Estimates, from a fitted model

ML-estimated C_44 [gigapascals]:
Cu₂AlRu: 110
Pt₅₄Al₂₃Mn₂₃: 90
Fe0.8Cr0.2: 120
Si₀.₇₂₃₈Ge₀.₂₄₁₂Al₀.₀₄₁O₂H₀.₀₁₇: 45
IrMnLaBaO₆: 62
Mg0.95Mn0.05O2H2: 23
Fe₀.₂₁Pd₀.₇₉: 90
Cd₂Ge: 26
Pm₂Te₃ (Im3̄m, cubic): 29
I4/mmm LaCu4Al8: 63
Ba₀.₅Eu₀.₅TiF₆: 18
KSiAsH₂O₆: 31
RbYb₀.₉₂Ho₀.₀₈O₂: 40
Hf₃As₄: 61
Pm-3m Al0.784Tl0.016Co6.32W0.88: 160
PdV₂: 80
P63/mmc Cr5Ge3: 64
Co₂HoSiO₂: 73
Sn₈Fe₄Ce: 45
Pd₂GaMn: 80
Zn₀.₇₄Fe₀.₁₈Co₀.₀₀₈Mg₀.₀₇₂Al₂O₄: 140
AgCs₂I₂Br: 4.1
LiBr0.3Cl0.7: 23
GaHg₄: 6.6
AgSrCs₆Sb₃: 4.8
Nd₀.₄Y₀.₆: 20
SiNiO₃: 80
RhTmC: 57
Co0.03Mn0.97O: 74
CsRbCl2: 5.6
Fe₁.₅Y₀.₅O₃: 71
Er0.9Ce0.1: 28